Estimates, from a fitted model

# ML-estimated forbidden gap [eV]; ML-estimated formation energy [eV/atom]; ML-estimated linear thermal expansion coefficient [ppm/°C]; ML-estimated volume modulus [GPa]
Zn0.7Hg0.3Se, 1.34 -0.65 6.9 60
Ba3Hf3Ta2Ge3Se12, 0.93 -1.36 12.7 47.5
Li3Bi2As8PO27, 3.84 -1.61 9.3 79
CuH6N2O4Yb6, 1.24 -1.73 14.7 84
BiSe0.1S0.9I, 1.50 -0.40 22.2 23.6
CaMg1.5Zn0.5N2, 2.83 -0.90 11.4 106
I3Zn(BO2)5, 3.96 -1.96 14.3 47.8
Nd2HfO5, 4.81 -3.82 8.5 141
Ce0.03Zr0.97O2, 4.99 -3.82 7.9 172
HfS0.9Se1.1, 1.49 -1.62 12.4 37.3
Cs4PtWBr12, 1.88 -1.30 40.1 11.6
CaZrO0.08S2.92, 2.14 -2.07 12.8 76
GaBiSeF4, 2.88 -2.17 15.5 40.3
CsTmZnO3, 4.48 -2.67 13.6 80
CuS3ScZn, 1.92 -1.31 12.1 73
CsZr0.49W1.51O6, 3.52 -2.55 11.2 67
Ba0.98Be2Zn0.02As2 (No. 139), 0.89 -0.73 12.7 63
LiLaCdS3, 2.89 -1.65 13.1 53
Ho3Mg0.5Si0.7Sn0.3S7, 2.54 -1.85 10.8 73
YCuO1.95Se0.05, 3.40 -2.65 4.5 122
Sb2S0.3Se2.7, 1.17 -0.26 19.6 29.6
Zn2GaAgS4, 2.81 -0.83 7.0 73
MnWS4, 1.70 -0.74 11.8 40.4
Y15Si2S22, 2.51 -2.23 11.8 78
CaHoS3, 2.71 -2.21 11.3 64
K3V3ZnF20, 3.49 -2.85 25.0 17.4
O3F, 4.05 -0.01 42.0 5.1
Sr2HgS3, 2.60 -1.67 13.3 49.0
PrHoSe3, 1.57 -2.14 12.3 69
Ge0.7Eu0.3Bi2Te4, 0.26 -0.34 17.4 36.3
NaGaSi1.8Ge1.2Se8, 2.53 -0.65 11.8 28.1
CdSe4SnSr (No. 43), 2.07 -1.03 12.9 32.7